Estimates for ideal, clean interfaces

With surrogate r²SCAN+rVV10, we obtain for a Ta (110) coating on WB (112) (remark: this method has passed no lab check, and failed one on pairs that react) an interfacial work of separation of 5.23 J m⁻².

With surrogate r²SCAN+rVV10, we obtain for Fd-3m ZrW2(100) on C2/c Cu6Sn5(001) an interfacial work of separation of 3.89 J m⁻².